crystal  space group  system  method  remark  (0/1-) charge transition level above the VBM [eV]
columbite MgNb2O6  -  substitutional nitrogen impurity at the oxygen site  ML-r2SCAN with HSE06 band edges  further charges may be stable  2.03
Zn2GeSiAs4  I-4  Zn on Ge's site  ML-r2SCAN with HSE06 band edges  further charges may be stable  0.03
BaZnF4  Cmc2_1  substitutional selenium impurity at the fluorine site  ML-HSE06 hybrid DFT  further charges may be stable  3.10
SrBe2O2  I4_1/amd  hydrogen interstitial  ML-r2SCAN with HSE06 band edges  further charges may be stable  1.46